Compound  Symmetry  System  Theory  Remark  Result
Si8H6Cl2I3S6  Cmcm, #63  -  ML-r²SCAN+rVV10  -  ΔH_f -0.4 eV atom⁻¹
SiP  P4/mbm, #127  -  ML-r²SCAN+rVV10  -  average linear thermal expansivity at T = 300 K 7 ×10⁻⁶ K⁻¹
Sr3SeTe2  P-3m1, #164  -  ML-DFT (r2SCAN)  -  ΔH_f -2.2 eV atom⁻¹
Pnma Fe3C(110) contact to Fd-3m C(111)  -  -  ML-r²SCAN+rVV10 with HSE06 band edges  this method failed a lab check  Schottky barrier to the conduction band 4.3 eV
Ge2B3Pt4Rh2  Immm  -  ML-DFT (r2SCAN)  -  electrical resistivity at 300 K 35 μΩ·cm
Ba6Se3TeBr2  C2/m, #12  -  ML-hybrid DFT (HSE06)  -  estimated band gap 0.0 eV
non-crystalline Si0.71Mg0.24Y0.05OxNy (N/(N+O) = 0.69)  -  -  ML-r²SCAN+rVV10  a learned potential made the glass  mass density (ρ) 3.1 g/cc
HfPt3  Pm-3m, #221  -  ML-DFT (r2SCAN)  -  average linear thermal expansivity at T = 300 K 8 ×10⁻⁶ K⁻¹
Pd(NO3)2  P21/c, #14  Pd vacancy defect  ML-hybrid DFT (HSE06)  further charges may be stable  acceptor ionization energy (0/-) 0.6 eV
non-crystalline B0.55Si0.45OxNy (N/(N+O) = 0.36)  -  -  ML-r²SCAN with HSE06's shift  a learned potential made the glass; this method failed a lab check  estimated optical band gap (Tauc) 5.2 eV
RbNbB2O6  C2, #5  W incorporated on the Nb sublattice, in the growth environment that most promotes this defect  ML-r²SCAN with HSE06 band edges  further charges may be stable  formation energy ΔE_f with the Fermi level at the center of the bandgap -1.1 eV
Fm-3m Yb(111) contact to Fm-3m ThO2(111)  -  -  ML-r²SCAN+rVV10 with HSE06 band edges  this method failed a lab check  Schottky barrier to the conduction band 1.1 eV
Pm-3m MgAg(110) on P4/nmm AgLaOS(001)  -  -  ML-r²SCAN+rVV10 with HSE06 band edges  this method failed a lab check  Schottky barrier to the conduction band 1.2 eV
Ba2Ga2Al  Cmce, #64  -  ML-DFT (r2SCAN)  -  plasma frequency ω_p 2.4 eV
β-Al0.5Ga1.5O3/β-Al0.5In0.25Ga1.25O3 on β-Al1.5Ga0.5O3(001)  -  -  an ML model of a dielectric-dependent hybrid + SOC  this method failed a lab check  valence-band offset (β-Al0.5Ga1.5O3 minus β-Al0.5In0.25Ga1.25O3) -0.1 eV
Er2SnS5  Imm2, #44  -  ML-hybrid DFT (HSE06)  -  ε_∞ 5.5